{"compound": "Ge3PbO8", "space_group": "P3_221, no. 154", "method": "ML-r2SCAN+U", "bulk modulus [GPa]": 29.9}
{"compound": "amorphous GaTe (atomic ratio Ga:Te = 35:65)", "method": "ML-r2SCAN+rVV10", "remark": "a learned potential made the glass", "formation energy [eV/atom]": -0.23}
{"compound": "a-Si0.56Ta0.36Zr0.08O1.28N0.6", "method": "ML-r2SCAN meta-GGA", "remark": "a learned potential made the glass", "static dielectric constant": 11.0}
{"compound": "Mg2GeO4(110)/Ba2TiSi2O8(100) heterojunction", "method": "ML-r2SCAN+rVV10 with HSE06 band edges", "valence offset (film less substrate) [eV]": 0.28}